Estimated by a model fitted to DFT

Q: What does ML-r2SCAN+rVV10 give for cubic FeNi3(110)/monoclinic Pd5B2(100)?
A: The work of separation is 3.55 J/m².

Q: What does ML-r2SCAN+rVV10 give for trigonal Co2AlSi2(11-20)/α-Ti3AlC2(0001)?
A: The work of separation is 4.38 J/m².

Task: estimate the ML-r2SCAN+rVV10 result for orthorhombic Zr2Se(100)/orthorhombic Y3Ge5(010).
Answer: work of separation 1.6 J/m²

Q: What does ML-r2SCAN+rVV10 give for orthorhombic YSi(010)/hexagonal YSi2(10-11)?
A: The work of separation is 1.82 J/m².